ML estimates for known or invented materials:

We ran ML-r²SCAN+rVV10 with HSE06 band edges on a SrSn (111) [Cmcm] contact to SnO2 (110) [P4_2/mnm] (remark: this method failed a lab check) and found that its φBn is -0.48 eV.
When TlGa5(BO3)6 (No. 147) is calculated with ML-HSE06 hybrid DFT, the predicted E_gap is 4.07 eV.
When the (001) surface of TiAl2 (Immm) is calculated with an ML model of the study of adsorption in HSE06 (starting from r²SCAN's structures), the CO adsorption energy (HSE06) is -1.75 eV.
We ran ML-r²SCAN+rVV10 with HSE06 band edges on the As_In defect in BaIn2As2 (No. 11) (remark: further charges may be stable) and found that its (+1/0) donor level above the valence band is 0.24 eV.
We ran ML-HSE06 hybrid DFT on a-S0.83As0.17 (remark: a learned potential made the glass) and found that its predicted gap without tail states is 2.97 eV.
When Cs3Ra2InSiO7 (No. 4) is calculated with ML-r²SCAN+U (remark: without LO-TO splitting), the maximum zone-center phonon frequency (no LO-TO splitting) is 850 cm^-1.
When the V_O^0 defect in Gd2NiO4 (No. 139) (O-rich conditions) is calculated with ML-r²SCAN+U, the defect formation enthalpy ΔHf is 4.48 eV.
We ran ML-r²SCAN and r²SCAN+rVV10 on ordered Mg0.2Zn0.8Te (No. 119) and found that its high-frequency dielectric constant ε∞ is 7.13.
When the (01-15) surface of Y4Sb3Se (R-3m) is calculated with ML-r2SCAN meta-GGA, the surface energy γ is 0.71 J/m^2.
We ran ML-r2SCAN meta-GGA on LaNi4Ge (Cmmm) and found that its bulk resistivity at room temperature is 25.0 μΩ cm.
We ran ML-r²SCAN+rVV10 with HSE06 band edges on TiAl (101)/LiGaO2 (100) and found that its φBn is 0.92 eV.
When Ta on Nb's site in Nb2Ni3Se8 (Pbam) is calculated with ML-r²SCAN with HSE06 band edges (remark: further charges may be stable), the (+1/0) donor level above the valence band is 0.17 eV.
When a Hf4CuSi4 contact to InAs (001) is calculated with ML-r²SCAN with HSE06 band edges (remark: this method failed a lab check), the φBn is -0.38 eV.
When Ba2V3O9 (No. 4) is calculated with ML-r²SCAN+U and HSE06, the high-frequency dielectric constant ε∞ is 3.64.
When the O_i defect in C7H5ON (No. 2) is calculated with ML-r²SCAN with HSE06 band edges (remark: further charges may be stable), the (+1/0) donor level above the valence band is 0.42 eV.
We ran ML-r2SCAN meta-GGA on Ga8C3N4 (No. 166) and found that its orientation-averaged linear expansion coefficient α(300 K) is 5.5 10⁻⁶/K.